Surrogate-model predictions

compound & method & remark & ideal work of separation [J/m²] \\
\hline
Pnma CoB(110) on Fm-3m LaSe(100) & surrogate r²SCAN+rVV10 & - & 2.41 \\
Pm-3m SrHg(110) on P42/mnm IrO2(100) & surrogate r²SCAN+rVV10 & - & 2.87 \\
Fd-3m LiZn(111) on Pm-3m NdZn(100) & surrogate r²SCAN+rVV10 & - & 1.75 \\
trigonal Li₂CeN₂ (0001)/hexagonal zinc oxide (10-10) & surrogate r²SCAN+rVV10 & - & 1.33 \\
rock-salt terbium monotelluride (100)/C15 LuIr₂ (111) & surrogate r²SCAN+rVV10 & - & 2.33 \\
orthorhombic zirconium monosilicide (111)/hexagonal manganese telluride (10-12) & surrogate r²SCAN+rVV10 & this method failed a lab check: work of separation & 1.29 \\
P41212 SiO2(101) on R-3m Ba3V2O8(0001) & surrogate r²SCAN+rVV10 & - & 1.02 \\
I41/amd Sn(110) on P63/mmc MnBi(10-10) & surrogate r²SCAN+rVV10 & - & 1.13 \\
sillenite bismuth silicon oxide (100)/tetragonal zinc diphosphide (001) & surrogate r²SCAN+rVV10 & - & 0.94 \\
CsCl-type TbZn (110)/cubic lanthanum antimonide (100) & surrogate r²SCAN+rVV10 & - & 1.48 \\
palladium (111)/rock salt-structured niobium carbide (110) & surrogate r²SCAN+rVV10 & this method has passed no lab check, and failed one on pairs that react & 4.21 \\
Im-3m Li(110) on I4/mcm Nb5Si3(101) & surrogate r²SCAN+rVV10 & - & 1.99 \\
Pm-3m FeRh(100) on Fd-3m Pd13Te3(100) & surrogate r²SCAN+rVV10 & - & 3.85 \\
Cmcm NiB(010) on F-43m ZrCoBi(110) & surrogate r²SCAN+rVV10 & this method failed a lab check: work of separation & 2.47 \\
Fd-3m LiGa(111) on Pm-3m AuZn(100) & surrogate r²SCAN+rVV10 & - & 1.8 \\
ε-GaSe (0001)/orthorhombic Ca₃VN₃ (001) & surrogate r²SCAN+rVV10 & - & 0.63 \\
hexagonal palladium monotelluride (0001)/cubic gallium arsenide (111)B & surrogate r²SCAN+rVV10 & this method failed a lab check: work of separation & 1.92 \\
Pm-3n Nb3Sn(111) on P63/m Sr3GaN3(0001) & surrogate r²SCAN+rVV10 & this method failed a lab check: work of separation & 3.43 \\
tetragonal yttrium disilicide (103)/orthorhombic RbO (011) & surrogate r²SCAN+rVV10 & this method failed a lab check: work of separation & 0.37 \\
platinum (001)/alumina (11−20) (corundum type) & surrogate r²SCAN+rVV10 & this method failed a lab check: a work of adhesion's change between two substrates & 1.45 \\
tetragonal NbPd₃ (101)/tetragonal Sr₄As₂O (001) & surrogate r²SCAN+rVV10 & this method failed a lab check: work of separation & 1.66 \\
orthorhombic SRO (010)/L12 HfIr₃ (100) & surrogate r²SCAN+rVV10 & - & 4.69 \\
P-6m2 LiPd(10-10) on I-4 InPS4(100) & surrogate r²SCAN+rVV10 & this method failed a lab check: work of separation & 1.52 \\
hexagonal molybdenum ditelluride (0001)/orthorhombic SrCaGe (001) & surrogate r²SCAN+rVV10 & - & 0.63 \\
cubic aluminum phosphide (100)/cubic yttrium nitride (100) & surrogate r²SCAN+rVV10 & - & 1.54 \\
cubic YZn (111)/hexagonal manganese bismuth (10-10) & surrogate r²SCAN+rVV10 & - & 2.08 \\
I4/mmm In(101) on Pn-3m Cu2O(111) & surrogate r²SCAN+rVV10 & this method failed a lab check: work of separation & 1.39 \\
Al(001) on Ta3N5(110) (pseudobrookite structure) & surrogate r²SCAN+rVV10 & this method failed its lab check & 1.38 \\
P6/mmm HfB2(0001) on 4H SiC(0001)A & surrogate r²SCAN+rVV10 & this method failed a lab check: work of separation & 5.42 \\
cubic iron (100)/cubic lanthanum monotelluride (100) & surrogate r²SCAN+rVV10 & - & 1.5 \\
Fm-3m LaSb(100) on Pm-3m AuZn(110) & surrogate r²SCAN+rVV10 & - & 1.35 \\
tetragonal Nb₄O₅ (100)/tetragonal barium trisulfide (001) & surrogate r²SCAN+rVV10 & this method failed a lab check: work of separation & 2.92 \\